formula  space group  system  method  remark  transition level above valence band (+1/0) [eV]
cubic Lu₄Mn₂O₁₃Tm₂  Fd-3m  manganese vacancy (VMn)  ML-r2SCAN with HSE06 band edges  further charges may be stable; 4f levels left out  1.31
monoclinic KNbO₃  P2/c  niobium self-interstitial (Nbᵢ)  ML-r2SCAN with HSE06 band edges  further charges may be stable  3.97
orthorhombic HgMg₂Te₃  Cmc2₁  tellurium self-interstitial (Teᵢ)  ML-HSE  further charges may be stable  0.46
SmMoO4Br  P-1  Au on O's site  ML-HSE  further charges may be stable; 4f levels left out  1.49
Ca2AuSb  Fm-3m  W on Sb's site  ML-HSE  further charges may be stable  0.03
hexagonal BaF₂  P-62m  barium self-interstitial (Baᵢ)  ML-HSE  further charges may be stable  8.13
tetragonal GaO₆Sr₂Ta  I4/m  lanthanum substituting for strontium (LaSr)  ML-r2SCAN with HSE06 band edges  further charges may be stable  5.01
rhombohedral GeRhTe₃  R-3  hydrogen interstitial (Hᵢ)  ML-DD-RSH-CAM  further charges may be stable  0.33
orthorhombic GeMg₂Se₄  Fddd  aluminum substituting for magnesium (AlMg)  ML-HSE  further charges may be stable  2.00
RbNbTe2  P63/mmc  Nb on Te's site  ML-DD-RSH-CAM  further charges may be stable  0.26
monoclinic La₂S₃  C2/m  fluorine substituting for sulfur (FS)  ML-HSE  further charges may be stable  2.59
orthorhombic BeKLuSe₃  Cmcm  aluminum substituting for beryllium (AlBe)  ML-HSE  further charges may be stable  2.63
tetragonal AlCu₂GaTe₄  I-4  silicon substituting for gallium (SiGa)  ML-DD-RSH-CAM  further charges may be stable  1.34
orthorhombic Ca₂GeO₄  Pnma  oxygen vacancy (VO)  ML-DD-RSH-CAM  further charges may be stable  4.20
rhombohedral Mg₃O₆RhSc  R-3c  cerium substituting for magnesium (CeMg)  ML-HSE  further charges may be stable  3.31
tetragonal AgCuHgS₄Si  I-4  neodymium substituting for mercury (NdHg)  ML-r2SCAN with HSE06 band edges  further charges may be stable; 4f levels left out  1.43
tetragonal Pt₄S₅Zn  I-4m2  sulfur vacancy (VS)  ML-DD-RSH-CAM  further charges may be stable  0.45
monoclinic CsNb₂PS₁₀  Pc  antisite sulfur on the cesium sublattice (SCs)  ML-r2SCAN+rVV10 with HSE06 band edges  further charges may be stable  0.55
orthorhombic Ca₄Ge₂MgN₆  Fddd  nitrogen vacancy (VN)  ML-DD-RSH-CAM  further charges may be stable  2.86
cubic SZn  F-43m  hydrogen interstitial (Hᵢ)  ML-r2SCAN with HSE06 band edges  further charges may be stable  2.28
Ba2ZnO3  C2/c  Al on Zn's site  ML-r2SCAN with HSE06 band edges  further charges may be stable  4.22
monoclinic HfSe₃Tl₂  P2₁/m  arsenic substituting for selenium (AsSe)  ML-r2SCAN+rVV10 with HSE06 band edges  further charges may be stable  0.01
monoclinic As₂BK₃  C2/c  selenium substituting for arsenic (SeAs)  ML-HSE  further charges may be stable  1.58
tetragonal AgCd₂GaS₄  I-42m  indium substituting for cadmium (InCd)  ML-HSE  further charges may be stable  2.10